# Neural-network predictions (not calculations)

Formula & Space group & Case & Method & Remark & Result \\
\hline
triclinic C₁₂H₉Br₂NO₂S & P1̄ & at T = 300 K & ML-r2SCAN+rVV10 & - & isotopically pure lattice thermal conductivity 1.38 W m-1 K-1 \\
interface of ZnS₀.₀₆₂₅Te₀.₉₃₇₅ with ZnSe, pseudomorphic on InP(001) & - & - & ML-HSE06+SOC & this method failed a lab check & valence band offset ΔEv (positive if lower in ZnSe) 0.82 eV \\
monoclinic CuSnP₂O₇ & P2₁/c & - & ML-r2SCAN+U & - & shear modulus of elasticity 34.1 GPa \\
tetragonal Mg₇Zr₃Zn₁₄In₇O₃₀ & I4̄2m & - & ML-r2SCAN meta-GGA & - & predicted E_gap 0.00 eV \\
(100)-oriented orthorhombic Ti₃ZrC₄ surface & Cmmm & - & ML-r2SCAN meta-GGA & - & E_surf 1.72 J m-2 \\
crystalline CrNi/amorphous SiO₂ interface & - & - & ML-r2SCAN meta-GGA & a learned potential made the glass & W_sep (unrelaxed) 1.50 J m-2 \\
Ir host with Sc solute at T = 400 K & - & - & ML-r2SCAN meta-GGA & - & GB segregation free energy -0.69 eV \\
W(110)/ZnF₂(100) & - & - & ML-r2SCAN+rVV10 & this method failed a lab check & W_sep 1.57 J m-2 \\
KNbO3/Ba0.5Sr0.5TiO3 on KTa0.25Nb0.75O3(001) & - & - & an ML model of a dielectric-dependent hybrid+SOC & this method failed a lab check & conduction band offset ΔEc (positive if lower in KNbO₃) 0.54 eV \\
cubic Pr₄RuAl & F4̄3m & - & ML-r2SCAN meta-GGA & - & bulk modulus 57 GPa \\
Sr3CdSnO6 & R-3c & - & ML-r2SCAN meta-GGA & without LO-TO splitting & highest Γ-point phonon frequency 593 cm-1 \\
Tb(OH)2Cl & P21/m & - & ML-r2SCAN meta-GGA & - & shear modulus of elasticity 31.1 GPa \\
cubic GeTe(111)/hexagonal Si₃N₄(101̄0) & - & - & ML-r2SCAN+rVV10 & this method failed a lab check & W_sep 1.59 J m-2 \\
zinc-blende ZnTe(100)/rutile RuO₂(100) & - & - & ML-r2SCAN+rVV10 & this method failed a lab check & W_sep 0.98 J m-2 \\
orthorhombic Cs₂NdCl₅ & Pnma & - & ML-r2SCAN+rVV10 & - & electron band mass 2.61 mₑ \\
Ca3Sb2 & P-3m1 & - & ML-r2SCAN+rVV10 & - & hole eff. mass 0.36 mₑ \\
Tl2NaInBr6 & Fm-3m & - & ML-HSE06 hybrid DFT & - & predicted E_gap 3.26 eV \\
cubic GaAs(110) grown on rhombohedral InGaZnO₄(112̄0) & - & - & ML-r2SCAN+rVV10 with HSE06 band edges & - & valence band offset ΔEv (positive if lower in InGaZnO₄) 2.51 eV \\
melt-quenched amorphous Sc₀.₉₁Te₀.₀₉Ox & - & - & ML-r2SCAN with HSE06's shift & a learned potential made the glass; this method failed a lab check & predicted E_Tauc 4.61 eV \\
trigonal HfS₂(0001)/cubic BaMoO₃(111) & - & - & ML-r2SCAN+rVV10 & this method failed a lab check & W_sep 1.69 J m-2 \\
melt-quenched amorphous S₀.₅₂Sb₀.₂₆Sc₀.₂₂ & - & - & ML-r2SCAN+rVV10 & a learned potential made the glass & per-atom formation energy -0.95 eV atom⁻¹ \\
monoclinic YGa₂AlSe₆ & C2/c & - & ML-r2SCAN+rVV10 & - & hole eff. mass 0.92 mₑ \\
cubic Ni₃Ge₇ & Im3̄m & - & ML-r2SCAN meta-GGA & - & shear modulus of elasticity 29.8 GPa \\
orthorhombic ZrFe₂O₄ & Pnma & - & ML-r2SCAN+U & - & heat of formation -2.41 eV atom⁻¹ \\
AgSc5S8 & C2/m & - & ML-r2SCAN meta-GGA & - & electron band mass 0.87 mₑ \\
amorphous Mg37Si34B21Al8 oxide & - & - & ML-r2SCAN with HSE06's shift & a learned potential made the glass; this method failed a lab check & predicted E_Tauc 6.24 eV \\
orthorhombic RbAgThSe₃ & Cmcm & - & ML-r2SCAN+rVV10 & - & heat of formation -1.53 eV atom⁻¹ \\
melt-quenched amorphous SnTiOx (Sn:Ti = 85:15) & - & - & ML-r2SCAN+rVV10 & a learned potential made the glass & dens. 6.23 g/cm3 \\
face-centered cubic gold & - & dilute solid solution of magnesium & ML-r2SCAN meta-GGA & - & solution energy E_sol (elemental solute reference) -1.63 eV \\
amorphous SiO₂/HfO₂ gate stack with PoO_x dipole layer & - & - & ML-r2SCAN meta-GGA & a learned potential made the glass; this method failed a lab check; the HfO2 is largely crystalline & gate threshold voltage shift -0.844 V \\
(010)-oriented clinopyroxene NaGe₂CrO₆ surface & - & from the bulk band edges & ML-r2SCAN+U & - & ionization energy 6.44 eV \\
amorphous Ge21In7Sb3Se69 & - & - & ML-r2SCAN+rVV10 & a learned potential made the glass & per-atom formation energy -0.22 eV atom⁻¹ \\